ML estimates for possibly hypothetical materials.

Formula & Symmetry & System & Theory & Remark & Result \\
\hline
Sc$_{5}$Al$_{30}$In$_{9}$Te$_{17}$ & P-62m, hexagonal & (11-22)-oriented surface & ML-r2SCAN meta-GGA & - & adsorption energy of O by r2SCAN -2.1 eV \\
CaI$_{2}$(0001) [P-3m1] covered by CdZnTe$_{2}$(100) [P-4m2] [zincblende (110)] & - & - & ML-r2SCAN+rVV10 with HSE06 band edges & - & valence offset (film less substrate) 1.6 eV \\
Li$_{4}$Zn$_{6}$In$_{4}$SnTe$_{16}$ & C2, monoclinic & - & ML-r2SCAN+rVV10 & without LO-TO splitting & top optical phonon 319 cm⁻¹ \\
GaTi$_{4}$N$_{5}$ & C2/m, monoclinic & v$_\text{N}^{0}$ defect, N-rich & ML-r2SCAN meta-GGA & - & defect formation energy 2.3 eV \\
Y$_{2}$AuAl$_{3}$ & Fmmm, orthorhombic & - & ML-r2SCAN meta-GGA & - & energy of formation -0.7 eV per atom \\
Cs$_{2}$GaP & P-62m, hexagonal & - & ML-r2SCAN meta-GGA & - & resistivity at 300 K 88 μΩ cm \\
Ta$_{3}$ThC$_{2}$ & P6$_{3}$/mmc, hexagonal & - & ML-r2SCAN meta-GGA & - & plasma frequency 3.3 eV \\
ScPtSb(110) [F-43m] deposited on W(100) [Im-3m], coincidence cell 3 & - & - & ML-r2SCAN+rVV10 & this method failed a lab check & work of separation 3.4 J/m² \\
a-SiO$_{2}$/a-HfO$_{2}$ (oxide layer: 75% Lu + 25% Ta) & - & - & ML-r2SCAN meta-GGA & a learned potential made the glass; this method failed a lab check; the HfO2 is largely crystalline & threshold shift -0.14 V \\
Re dissolved in Mo at 650 K & - & - & ML-r2SCAN meta-GGA & - & free energy of segregation to grain boundaries -0.3 eV \\
Mo(110)/LaOBr(001) interface & - & - & ML-r2SCAN+rVV10 with HSE06 band edges & - & electron barrier 1.2 eV \\
Hf$_{2}$TiSr$_{6}$ & P6/mmm, hexagonal & - & ML-DFT (PBEsol) & - & resistivity at 300 K 95 μΩ cm \\
Fm-3m CsF(100) on Pna21 ZnSiN2(010) & - & - & ML-r2SCAN+rVV10 with HSE06 band edges & - & valence offset (film less substrate) -2.7 eV \\
Mg$_{2}$InPbAu$_{3}$S$_{10}$ & I4/m, tetragonal & - & ML-r2SCAN meta-GGA & - & mean electron mass 0.7 electron masses \\
La2Pd4GaTe3 & P-4m2 & - & ML-r2SCAN meta-GGA & - & predicted band gap 0.0 eV \\
bilayer Al$_{2}$Si$_{4}$O$_{11}$ & - & - & ML-r2SCAN+rVV10 & this method failed a lab check & work of separation 0.24 J/m² \\
Zn$_{5}$O$_{2}$(PO$_{4}$)$_{2}$ & P-1, triclinic & (110)-oriented surface & ML-r2SCAN+U & - & ionization potential 7.1 eV \\
Sc$_{6}$NiPd$_{5}$ & Immm, orthorhombic & - & ML-r2SCAN meta-GGA & - & plasma frequency 5.8 eV \\
ZrTe$_{3}$/Ge(001) contact & - & - & ML-r2SCAN meta-GGA & - & interface energy 0.6 J/m² \\
Sc$_{3}$Mo$_{8}$N$_{16}$ & P2/m, monoclinic & - & ML-r2SCAN meta-GGA & - & bulk modulus 278 GPa \\
Cd$_{3}$Bi$_{3}$Te$_{2}$As$_{3}$Se$_{10}$ & Aea2, orthorhombic & Se$_\text{Bi}$ defect, in the growth that favours it most & ML-r2SCAN+rVV10 with HSE06 band edges & further charges may be stable & formation energy with Fermi level in mid gap 0.9 eV \\
a-Zr$_{64}$Pt$_{26}$Ti$_{10}$ & - & - & ML-r2SCAN meta-GGA & a learned potential made the glass; the modulus is about 15% above a fully relaxed glass's & Young's modulus 83 GPa \\
ordered BeGeAs$_{1.5}$P$_{0.5}$ & C2, monoclinic & C$_\text{As}$ defect & ML-r2SCAN with HSE06 band edges & further charges may be stable & transition level above valence band (0/-1) 0.0 eV \\
melt-quenched amorphous B$_{48}$C$_{30}$O$_{22}$ (2.004 g/cm3) & - & - & ML-r2SCAN+rVV10 & a learned potential made the glass & formation energy -0.4 eV/atom \\
amorphous Si57Y23Mg20 oxynitride with 24% N & - & - & ML-r2SCAN meta-GGA & a learned potential made the glass & formation energy -2.6 eV/atom \\
amorphous Si57Al29Ba14 oxynitride with 36% N & - & - & ML-r2SCAN+rVV10 & a learned potential made the glass & Young's modulus 112 GPa \\
AlSc$_{3}$V$_{4}$O$_{16}$ & C222, orthorhombic & - & ML-r2SCAN meta-GGA & without LO-TO splitting & top optical phonon 956 cm⁻¹ \\
Rh/3C-SiC(001) contact & - & - & ML-r2SCAN with HSE06 band edges & this method failed a lab check & electron barrier 0.8 eV \\
Mg$_{3}$Ag & Pnma, orthorhombic & (210)-oriented surface & ML-r2SCAN meta-GGA & - & surface energy 0.8 J/m² \\
ZnSiN$_{2}$(010) [Pna2$_{1}$] contacted by Al(111) [Fm-3m] & - & - & ML-r2SCAN+rVV10 with HSE06 band edges & this method failed a lab check & electron barrier 1.9 eV \\
AgInS$_{2}$(101) [I-42d] covered by AgBr(100) [Fm-3m] & - & - & ML-r2SCAN+rVV10 with HSE06 band edges & - & valence offset (film less substrate) 0.1 eV \\
Nb$_{3}$Te/Ge(111) contact & - & - & ML-r2SCAN meta-GGA & - & interface energy 0.5 J/m² \\